# A fitted model's guesses for known or invented materials

ML-r2SCAN gives Hf2CuBa2 (space group C2/m, monoclinic) an imaginary part of the interband dielectric function at 2 eV of 15.3.